Machine-learning estimates, not calculations

formula, symmetry, system, method, remark, result
α-Al2O3, R-3c, complex of Be substituting for Al and substitutional Si on the Al sublattice, ML-estimated HSE06, shallow levels aren't counted, position of the +1/0 level above the VBM 0.78 eV
CuAu-I ordered InGaAs2, P-4m2, "substitutional W on the Ga site immediately neighbouring the Fe_In substitutional defect, an ordered alloy", estimated HSE06, -, charge-neutral pair binding energy 0.55 eV
diamond cubic Si, Fd-3m, "Si interstitial beside an extra, interstitial Ni atom", ML-HSE06, -, binding energy (positive if they attract) (Ni_i(0) + Si_i(+2) → Ni_i–Si_i(+2)) 0.45 eV
bulk 2H-WS2, -, Nb-on-W substitution in the first coordination shell of substitutional Ta on the W site, ML-estimated HSE06, -, binding energy of the complex formed via Nb_W(-1) + Ta_W(-1) + h⁺ → Nb_W–Ta_W(-1) -0.29 eV
polar orthorhombic HfO2, -, Al_Hf-Ca_Hf pair, ML-HSE06, -, charge-conserving binding energy for Al_Hf(-1) + Ca_Hf(0) → Al_Hf–Ca_Hf(-1) 1.24 eV
bixbyite In2O3, Ia-3, single F interstitial in the first coordination shell of an interstitial Cr atom, estimated HSE06, shallow levels aren't counted, +3/+2 charge-state transition energy above the VBM 0.08 eV
ZrSiO4, I41/amd, Te on O's site next to interstitial C, surrogate HSE06, shallow levels aren't counted, thermodynamic charge transition level (+1/0) from the valence band 3.46 eV
InGaZnO4, P2/m, "nearest-neighbor pair of Y in place of one In atom and Hf substituting for In, an ordered alloy", estimated HSE06, -, equilibrium binding energy at the conduction band's bottom 0.15 eV
zinc-blende GaAs, -, aluminum in place of one gallium atom next to a Mn_i interstitial, ML-estimated HSE06, shallow levels aren't counted, transition level above valence band (+1/0) 0.87 eV
anatase TiO2, I41/amd, nearest-neighbour configuration of Si on the O sublattice and F on the O sublattice, ML-HSE06, -, complex binding energy for total charge +5 -0.04 eV
cubic Y2O3, Ia-3, Mg_Y-Si_Y complex, ML-HSE06, -, binding energy (attraction positive) for Mg_Y(-1) + Si_Y(+1) → Mg_Y–Si_Y(0) 0.6 eV
HfZrO4, Pc, "one La atom in place of a host Hf atom and C on the Zr sublattice side by side, an ordered alloy", ML-predicted HSE06, -, fixed-charge binding energy for C_Zr(+1) + La_Hf(0) → C_Zr–La_Hf(+1) 1.28 eV
β-Si3N4, -, empty N lattice site with the Sn-on-Si substitution as its nearest neighbour, ML-estimated HSE06, -, "energy lowering upon pairing, Sn_Si(-2) + v_N(-1) → Sn_Si–v_N(-3) 1.64 eV"
alpha-quartz SiO2, -, nearest-neighbor pair of a hydrogen atom at an interstitial site and a vacancy on the silicon site, surrogate HSE06, -, binding energy (positive if they attract) (v_Si(-2) + H_i(+1) → v_Si–H_i(-1)) 4.68 eV
fluorite CaF2, -, Na_Ca-P_Ca complex, ML-estimated HSE06, -, defect-pair binding energy for Na_Ca(-1) + P_Ca(-1) → Na_Ca–P_Ca(-2) -0.1 eV
monoclinic ZrO2, -, S-on-O substitution immediately neighbouring one Ca atom in place of a host Zr atom, surrogate HSE06, -, "complex binding energy, Ca_Zr(0) + S_O(+4) → Ca_Zr–S_O(+4) 2.81 eV"
diamond, -, nitrogen in place of one carbon atom paired with a Si_C substitution, ML-estimated HSE06, shallow levels aren't counted, 0/-1 ionization level above the VBM 4.3 eV
AlN, -, "diffusing Sb interstitials with charge +1, wurtzite", surrogate HSE06, -, diffusion barrier 1.68 eV
ZnO, -, "mobile interstitial Ti carrying total charge 0, wurtzite", ML-HSE06, -, migration barrier 1.11 eV
"hafnon, HfSiO4", -, Nb at a site normally held by Si immediately neighbouring substitutional Y on the Hf site, estimated HSE06, shallow levels aren't counted, -1/-2 transition level relative to the CBM (downward) 1.37 eV
tetragonal SrTiO3, -, Al on Sr's site next to interstitial C, ML-predicted HSE06, -, complex binding energy with E_F at mid-gap 1.28 eV
zinc-blende AlAs, -, nearest-neighbor pair of a Cu_i interstitial and fluorine at an arsenic site, ML-predicted HSE06, -, binding energy (positive if they attract) (between neutral defects) 1.47 eV
β-Ga2O3, -, Mo_Ga-Mn_i complex, estimated HSE06, shallow levels aren't counted, transition level for +4/+3 relative to the VBM 1.56 eV
SnO, P4/nmm, "W migration by the interstitial mechanism, tetragonal, charge +1", ML-r2SCAN, -, hopping barrier for long-range diffusion 1.09 eV